Sr2Mn2S4Ir (Pnma) / ML-r²SCAN / Poisson ratio 0.291
Sc3Ti5Cu5Sb2 (P4/nmm) / ML-r²SCAN / Poisson ratio 0.283
La6SiN2Te3 (C2/m) / ML-r2SCAN+rVV10 / Poisson ratio 0.269
Ca2Ni3P4 (P-4m2) / ML-r²SCAN / Poisson ratio 0.254